# Properties predicted by machine learning for possibly hypothetical materials

With ML-r2SCAN+rVV10, we obtain for amorphous Ge$_{0.3}$Si$_{0.24}$Te$_{0.46}$ (remark: a learned potential made the glass) a ΔE$_f$ of 0.09 eV per atom.

Calculations on a neutral O vacancy in CaNbO4 (space group P21/c) (O-rich) with ML-r²SCAN yield an energy of formation of 0.14 eV.

With ML-r²SCAN, we obtain for the Ga_Pd + Pd_Ga antisite pair in PdGa (space group P31m) (charge: 0) a formation energy of a close antisite pair of 1.73 eV.

Calculations on two-layer CaHBr with ML-r2SCAN+rVV10 (remark: this method failed a lab check) yield a reversible work of separation per unit interface area of 0.278 J/m².

Calculations on amorphous Ge$_{0.15}$Si$_{0.14}$Sb$_{0.71}$ with an ML model of a learned potential yield a ρ of 5.33 g/cm^3.

With ML-r2SCAN with HSE06 band edges, we obtain for Ca$_5$Sb$_3$ on a 4H-SiC(0001) substrate (remark: this method failed a lab check) a Schottky barrier height for electrons of 1.00 eV.

Calculations on AlTaO$_4$ (space group P3$_1$21) with ML-r²SCAN yield a m$_h$* of 7.4 m_0.

Calculations on LaLuO3/KNbO3 on BaTi0.5Ge0.5O3(001) with an ML model of a dielectric-dependent hybrid + spin-orbit coupling (remark: this method failed a lab check) yield a CBM of KNbO$_3$ relative to LaLuO$_3$ of -3.96 eV.

Calculations on Ca migration by the vacancy mechanism in RbBa7Ca7Ag3S16 (space group Fd-3m) (charge: 2, path: the easiest) with ML-r2SCAN+rVV10 on a learned potential's paths yield a migration energy ΔE$_m$ of 1.50 eV.

With ML-r²SCAN, we obtain for a stack with a mixed oxide of lutetium (50%) and gadolinium (50%) between amorphous SiO$_2$ and amorphous HfO$_2$ (remark: a learned potential made the glass; this method failed a lab check; the HfO2 is largely crystalline) a V$_{th}$ shift of -0.344 V.

With ML-HSE06 + spin-orbit coupling, we obtain for the InAs/In$_x$Ga$_{1-x}$As (x = 0.125) heterojunction, (001) orientation, at the in-plane lattice constant of InP (remark: this method failed a lab check) a VBM of InAs relative to In$_{0.125}$Ga$_{0.875}$As of 0.02 eV.

With ML-r2SCAN+U, we obtain for SrNi(TeO$_4$)$_2$ (space group R$\bar{3}$) (temp. 300 K) a lattice thermal conductivity without isotope scattering of 1.80 W m⁻¹ K⁻¹.